* Ba<sub>2</sub>ZrS<sub>4</sub>(001) [I4/mmm] covered by Nb<sub>2</sub>B<sub>3</sub>(010) [Cmcm]: ML-r²SCAN+rVV10 (remark: this method failed a lab check) ideal work of separation (W<sub>sep</sub>) 1.54 J m-2
* AgK<sub>2</sub>Sb in Cmcm, substitutional Sr on the Ag site, Δμ at the growth limit of lowest defect ΔH<sub>f</sub>: ML-r²SCAN+rVV10 with HSE06 band edges (remark: further charges may be stable) midgap formation energy 1.64 eV
* CaPbSi2O6 in Cmcm: ML-r²SCAN static ε<sub>r</sub> 11.4
* TaCsS<sub>2</sub> in P6<sub>3</sub>/mmc: ML-r²SCAN ε<sub>∞</sub> (r2SCAN) 10.5